P-1 In4Sn3O12(01-1) on Fm-3m Rb2O(111) | ML-r2SCAN+rVV10 with HSE06 band edges | valence-band offset (In4Sn3O12 minus Rb2O) -2.6 eV
rhombohedral SrZrN2(10-14)/monoclinic Lu2WO6(001) junction | ML-r2SCAN+rVV10 with HSE06 band edges | valence-band offset (SrZrN2 minus Lu2WO6) 2.7 eV
rhombohedral BaTiO3(11-20)/cubic CdSe(110) junction | ML-r2SCAN+rVV10 with HSE06 band edges | valence-band offset (BaTiO3 minus CdSe) -1.8 eV
cubic Si(100)/tetragonal HgCdTe2(100) [zincblende (110)] junction, fit 2 | ML-r2SCAN+rVV10 with HSE06 band edges | valence-band offset (Si minus HgCdTe2) 0.2 eV